crystal	symmetry	theory	reflectance dip wavelength [nm]
LaYCuGa	F-43m	ML-DFT-r2SCAN	550
Na3Ca4Zn8Se5S10	P4/mmm	ML-r²SCAN+rVV10	650
MoLa	C2/m	ML-DFT-r2SCAN	547
BaLaPdAg	Amm2	ML-DFT-r2SCAN	501